AuPdSb4 (P21/c, No. 14)
functional: ML-r2SCAN
K_0: 87 GPa

ScO5Mo (Pnma, No. 62)
functional: ML-r2SCAN
K_0: 61 GPa

Bi7Nb3O18 (P1)
functional: ML-r2SCAN
K_0: 72 GPa

HgAg2Ca6 (Immm, No. 71)
functional: ML-r2SCAN
K_0: 28.5 GPa